This document contains no calculations or measurements, only machine-learned estimates of what each named method would give. Some random noise has been added.

For Re on Si's site next to Sn on Si's site in zinc-blende SiGe (F-43m, an ordered alloy), estimated HSE06 hybrid DFT gives the binding energy (positive if they attract) (between neutral defects) as about 0.3 eV.
The entry for substitutional As at the junction of Os (hcp) and Si(111) (remark: an idealized interface) records the estimated r2SCAN meta-GGA interfacial dopant segregation energy as -0.7 eV.
Question: For the manganese-boron pair (Mnᵢ–Bᵢ) in ferroelectric orthorhombic hafnium oxide, what is the binding energy for neutral defects (> 0 is attractive) in estimated HSE06 hybrid DFT? Answer: 0.5 eV.
Note that the estimated HSE06 hybrid DFT binding energy of the complex (positive if bound) for neutral defects for the Ta-Ta pair (Taᵢ–Ta_Si) in Si (silicon) is 1.55 eV.
Going by estimated r2SCAN meta-GGA, the segregation energy per dopant atom for As at a site normally held by Ge at the interface that Ge(001) forms with Nb3Au2 (remark: an idealized interface) should be -1.19 eV.
In the estimated r2SCAN meta-GGA description of a single Te atom replacing Si placed at the Hf-on-Si(110) interface (remark: an idealized interface), the segregation energy is -2.9 eV.
In the estimated r2SCAN meta-GGA description of substitutional Zn at the buried interface of PdGa-covered Si(001) (remark: an idealized interface), the segregation energy (energy change on moving the dopant from inside the semiconductor to its most stable interface site) is -1.63 eV.
Checked the estimated HSE06 hybrid DFT total binding energy (energy released on assembling the neutral cluster from isolated neutral defects) for a monovacancy with two Sb and two Sn substituted in its first shell in diamond-cubic Ge (Fd-3m) and got 4.1 eV.
The predicted binding energy (positive if they attract) (between neutral defects) for the Al_{Ge}-In_{Ge} associate in α-Ge, using estimated HSE06 hybrid DFT, is about 0.0 eV.
The estimated r2SCAN+rVV10 interfacial work of separation (both surfaces relaxed, impurity retained by the one that binds it more strongly) for an interface holding 6.5 atoms of S per square nanometre between K(110) and TaN-terminated tungsten carbide-type TaN(10-11) (remark: this method has passed no lab check, and failed one on pairs that react) is about 1.7 J/m2.
Estimated HSE06 hybrid DFT puts the complex binding energy (energy cost of separating the pair) for neutral pair from neutral constituents for a vacancy of O next to Ta on Al's site in theta-Al2O3 (C2/m) at 0.3 eV.
Estimated r2SCAN meta-GGA predicts the separation energy per unit area (after relaxation, impurity kept on the side that minimizes the energy) for LaScO3(100) coated with AgMg(110), with 8.7e14 atoms/cm² of Si at the boundary (remark: not checked against measurements) to be about 1.1 J/m2.
The estimated r2SCAN meta-GGA result for the dopant segregation energy (positive if the dopant prefers the semiconductor interior to every interface site) of interstitial Ti at the plane of contact between Os and Ge(001) (remark: an idealized interface) is -3.51 eV.
According to estimated HSE06 hybrid DFT, the incremental binding energy (separate cluster and interstitial minus the combined complex, all neutral) for the defect in Si made by adding an extra O atom between lattice sites to a vacancy decorated with four In on adjacent substitutional sites equals 1.31 eV.
We report the estimated HSE06 hybrid DFT complex binding energy for neutral pair from neutral constituents (energy cost of separating the pair) for the As_N-Zn_Si complex in β-silicon nitride as 2.16 eV.
Using estimated r2SCAN+rVV10, we find that the film-substrate work of separation (including relaxation, with the impurity remaining on the surface where it is more stable) for the Co(0001)/Sr-terminated SrHfO3(101) junction incorporating 5.3 atoms of N per square nanometre (remark: this method failed a lab check: a work of adhesion's change between two substrates) is about 1.2 J/m2.
Estimated r2SCAN meta-GGA segregation energy (minimum dopant energy over interface sites minus its energy within the semiconductor) for an extra Pd atom between lattice sites at the amorphous Mg0.8Al0.2O1.1/Si(001) interface (remark: an idealized interface; a learned potential made the glass): about -0.4 eV.
System: one Ti atom in an interstitial position attached to a cluster of three Mg substituted next to a vacancy in diamond cubic silicon; functional: estimated HSE06 hybrid DFT; interstitial trapping energy (energy before capture minus energy after, neutral charge states throughout): 2.0 eV.
